# Properties predicted by machine learning for real and hypothetical materials (not calculations)

Task: estimate the ML-HSE06 with spin–orbit coupling result for the Si$_{0.25}$Ge$_{0.75}$/In$_{0.3125}$Ge$_{0.6875}$ interface, (001) orientation, at the in-plane lattice constant of Si (remark: this method failed a lab check).
Answer: E$_{v}$(Si$_{0.25}$Ge$_{0.75}$) - E$_{v}$(In$_{0.3125}$Ge$_{0.6875}$) -0.43 eV

Task: estimate the ML-HSE06 with spin–orbit coupling result for In0.5Al0.1875Ga0.3125As/Zn0.25Cd0.1875Mg0.5625S0.375Se0.625 on GaAs(001) (remark: this method failed a lab check).
Answer: E$_{v}$(In$_{0.5}$Al$_{0.1875}$Ga$_{0.3125}$As) - E$_{v}$(Zn$_{0.25}$Cd$_{0.1875}$Mg$_{0.5625}$S$_{0.375}$Se$_{0.625}$) 1.58 eV

Task: estimate the ML-HSE06 with spin–orbit coupling result for the In$_{0.375}$Al$_{0.3125}$Ga$_{0.3125}$Sb/AlSb interface, (001) orientation, at the in-plane lattice constant of AlAs$_{0.55}$Sb$_{0.45}$ (remark: this method failed a lab check).
Answer: E$_{v}$(In$_{0.375}$Al$_{0.3125}$Ga$_{0.3125}$Sb) - E$_{v}$(AlSb) 0.45 eV

Q: What does ML-HSE06 with spin–orbit coupling give for the GaAs/In$_{0.375}$Ga$_{0.625}$P interface, (001) orientation, at the in-plane lattice constant of InAs (remark: this method failed a lab check)?
A: The E$_{v}$(GaAs) - E$_{v}$(In$_{0.375}$Ga$_{0.625}$P) is 0.32 eV.

Task: estimate the ML-HSE06 with spin–orbit coupling result for GaAs0.4375Sb0.5625/In0.9375Al0.0625P on InP(001) (remark: this method failed a lab check).
Answer: E$_{v}$(GaAs$_{0.4375}$Sb$_{0.5625}$) - E$_{v}$(In$_{0.9375}$Al$_{0.0625}$P) 0.89 eV

Task: estimate the ML-HSE06 with spin–orbit coupling result for the Zn$_{0.125}$Mg$_{0.875}$S$_{0.8125}$Te$_{0.1875}$/In$_{0.0625}$Al$_{0.25}$Ga$_{0.6875}$As interface, (001) orientation, at the in-plane lattice constant of Ge (remark: this method failed a lab check).
Answer: E$_{v}$(Zn$_{0.125}$Mg$_{0.875}$S$_{0.8125}$Te$_{0.1875}$) - E$_{v}$(In$_{0.0625}$Al$_{0.25}$Ga$_{0.6875}$As) -1.29 eV

Task: estimate the ML-HSE06 with spin–orbit coupling result for the In$_{0.5625}$Al$_{0.0625}$Ga$_{0.375}$As/In$_{0.8125}$Al$_{0.1875}$As$_{0.75}$P$_{0.25}$ interface, (001) orientation, at the in-plane lattice constant of InAs (remark: this method failed a lab check).
Answer: E$_{v}$(In$_{0.5625}$Al$_{0.0625}$Ga$_{0.375}$As) - E$_{v}$(In$_{0.8125}$Al$_{0.1875}$As$_{0.75}$P$_{0.25}$) 0.20 eV

Q: What does ML-HSE06 with spin–orbit coupling give for the Si$_{0.375}$Ge$_{0.625}$/Si$_{0.9375}$Ge$_{0.0625}$ interface, (110) orientation, at the in-plane lattice constant of GaAs (remark: this method failed a lab check)?
A: The E$_{v}$(Si$_{0.375}$Ge$_{0.625}$) - E$_{v}$(Si$_{0.9375}$Ge$_{0.0625}$) is 0.31 eV.